Rough figures, taken from calculations and perturbed at random.

The valence-band edge of Si0.34375Ge0.65625 above that of Si0.75Ge0.25 obtained with approximate HSE06+SOC for a Si0.34375Ge0.65625/Si0.75Ge0.25 heterostructure, strained to Si0.53125Ge0.46875 (110) is 0.1 eV.
Entry for substitutional N on the Ge site at the GaAs/Ge(110) interface (2D concentration of 1.46×10¹⁴ atoms per cm²): approximate r2SCAN meta-GGA energy to move the impurity from the main interface site to a lattice site in the fourth germanium atomic layer = about 0.28 eV.
Method: approximate r2SCAN meta-GGA; property: vacancy formation energy E_f; structure: the magnesium–vacancy pair moving on the nickel sublattice in nickel; value: about 2.12 eV.
When H_i–Sc_Zr in monoclinic zirconium dioxide is treated with approximate HSE06 hybrid DFT, the pairing energy for Sc_Zr^{-} + H_i^{-} ⇌ (Sc_Zr-H_i)^{2-} (positive means attraction) is -0.1 eV.
When B replacing Al, Ga or In at the interface of In0.5Al0.5P grown on (001) In0.5Ga0.5P (2D concentration of 0.78×10¹⁴ atoms per cm²) is treated with approximate r2SCAN meta-GGA, the ΔE_seg (In0.5Al0.5P bulk → interface) is about -0.1 eV.
Within approximate HSE06 hybrid DFT, the pairing energy for Ca_Ga^{-} + V_Ga^{2-} ⇌ (Ca_Ga-V_Ga)^{3-} (positive means attraction) for V_Ga–Ca_Ga in monoclinic gallium(III) oxide (remark: Ca_Ga–v_Ga(-3) may not be converged; Ca_Ga–v_Ga can rearrange into a lower defect; the host may rearrange around v_Ga(-2); v_Ga can rearrange into a lower defect) comes to -0.3 eV.
For the S-on-As or S-on-P substitutional defect at the interface of In0.5Ga0.5P on (001) GaAs (2D concentration of 0.78×10¹⁴ atoms per cm²), we find the approximate r2SCAN meta-GGA ΔE_seg (In0.5Ga0.5P bulk → interface) to be 0.01 eV.
The entry for GaSe on Bi2Te2S records the approximate r²SCAN+rVV10 with HSE06 band edges conduction-band edge of GaSe above that of Bi2Te2S as about 1.75 eV.
Applied to C_i–As_Si in 4H-silicon carbide, approximate r2SCAN meta-GGA gives the trap level Et − Ev (-/0) as about 1.6 eV.
Within approximate HSE06 hybrid DFT, the metastable trap depth Ec − Et (-/0) for O_i–H_i in β-silicon nitride (remark: the host may rearrange around H_i–O_i(-1)) comes to 5.0 eV.
The value we adopt for the approximate HSE06 hybrid DFT trap level Et − Ev (0/2+) of H_i–F_O in theta-aluminum oxide (C2/m) is about 4.18 eV.
We report the approximate r2SCAN meta-GGA ΔE_seg (Si0.75Ge0.25 bulk → interface) for substitutional As on Ge or Si sites at the Si0.75Ge0.25/Si(110) interface (2D concentration of 0.6×10¹⁴ atoms per cm²) (remark: the alloy is an ordered stand-in) as 0.06 eV.
[approximate HSE06 hybrid DFT] The ΔE_seg (Al0.25Ga0.75N bulk → interface) for As substituting for N at the Al0.25Ga0.75N/GaN(0001) heterointerface (2D concentration of 2.85×10¹⁴ atoms per cm²) is -0.37 eV.
What does approximate r²SCAN+rVV10 with HSE06 band edges give for the conduction-band edge of PdS2 above that of MoSeTe of PdS2 on MoSeTe? about -0.3 eV.
In approximate r²SCAN (VASP, relaxed), the bulk-to-site segregation energy associated with the Sn-on-Si substitution with 5 Ti and 2 Si neighbours in the film of the a-Ti0.50Si0.50-on-Si contact (site 3, sample 23) is -0.4 eV.
At the approximate HSE06 hybrid DFT level, the pairing energy for P_C^{+} + V_C^{2-} ⇌ (P_C-V_C)^{-} (positive means attraction) for P on C's site next to a vacancy of C in C (Fd-3m) is about 9.70 eV.
At the approximate r2SCAN meta-GGA level, the E_mig for 3D diffusion for ruthenium diffusing interstitially in scandia (Ia-3, bixbyite, q=+1, unpaired electrons: 1) is about 2.38 eV.
